crystal  space group  method  distance to the next valence band [eV]
Ra2UO2(TaO4)2  C2/m  ML-r2SCAN  0.112